{"formula": "LiCa2NpN4", "sg": "I4/mmm", "xc": "ML-r2SCAN shifted to the HSE06 gap", "efficiency of an ideal solar cell 0.5 μm thick by direct absorption [%]": 22.1}
{"formula": "Mg4Pd3Ag", "sg": "R-3m", "xc": "ML-DFT (r2SCAN)", "lowest plasmon [eV]": 11.5}
{"formula": "Nb6MnSn", "sg": "Pm-3", "xc": "ML-DFT (r2SCAN)", "Curie Weiss temperature [K]": 378}
{"formula": "Ho (0001)/IrGe4 (0001) stack", "xc": "ML-r2SCAN+rVV10", "contact potential [eV]": -1.20}